Q: What does ML-r2SCAN with HSE06 band edges give for substitutional Al (AlGe) in cubic Ge (space group No. 227) (remark: further charges may be stable)?
A: The (+1/0) thermodynamic transition level above the valence band edge is 0.0 eV.

Task: estimate the ML-r2SCAN+rVV10 result for triclinic K2GdAl3Sn15 (space group No. 1) (temperature: 300).
Answer: lattice contribution to the thermal conductivity at 300 K (directional average, single isotope per element, r2SCAN + BTE) 0.6 W/mK

Q: What does ML-HSE06 give for the (011) surface of Sr3BiAlO6 (space group P21/c) (from the bulk band edges)?
A: The IP is 4.3 eV.

Q: What does ML-r2SCAN give for monoclinic CaLa8Y2 (space group No. 12)?
A: The predicted band-gap energy is 0.0 eV.

Q: What does ML-r2SCAN give for the tetragonal Sr2CuO2F2 (116) surface (space group No. 139)?
A: The IP is 4.1 eV.

Task: estimate the ML-r2SCAN result for rhombohedral Dy2Zr2O7 (space group No. 146).
Answer: heat of formation -3.8 eV atom⁻¹

Q: What does ML-r2SCAN+rVV10 with HSE06 band edges give for the Pd (110)–ML MoTe2 interface (remark: this method failed a lab check)?
A: The electron injection barrier is 0.9 eV.

Q: What does ML-r2SCAN with hybrid band edges give for a film of amorphous Ge0.9Mg0.1O1.9 on GaN (remark: a learned potential made the glass; this method failed a lab check)?
A: The Ec(insulator) - Ec(semiconductor) is 1.0 eV.

Task: estimate the ML-r2SCAN result for Ca2GaSbN4 (space group Pmn21).
Answer: electronic dielectric constant 5.5

Task: estimate the ML-r2SCAN+rVV10 result for a TiAl (110) (P4/mmm)/ZnRh2O4 (100) (Fd-3m) junction (remark: this method failed a lab check).
Answer: interfacial work of separation 5.5 J m-2

Task: estimate the ML-r2SCAN+rVV10 result for amorphous Sb21As12S50Se17 (remark: a learned potential made the glass).
Answer: E_form -0.1 eV atom⁻¹

Task: estimate the ML-r2SCAN result for amorphous Si88Ta12 oxynitride with 30% N (remark: a learned potential made the glass).
Answer: predicted band gap (tail states included) 2.5 eV

Q: What does an ML model of a learned potential give for amorphous Si57La30Sr13 oxide?
A: The density (d) is 3.9 g/cm3.

Q: What does ML-r2SCAN+rVV10 give for tetragonal Cs2TlIBr2 (space group No. 139)?
A: The predicted band-gap energy is 3.2 eV.

Q: What does ML-r2SCAN+rVV10 give for a-Ge0.02B0.06Te0.18Se0.74 (remark: a learned potential made the glass)?
A: The mass per unit volume is 4.5 g/cm3.

Q: What does ML-r2SCAN+rVV10 with HSE06 band edges give for the Pb (100)–ML antimonene interface (remark: this method failed a lab check)?
A: The electron injection barrier is 0.7 eV.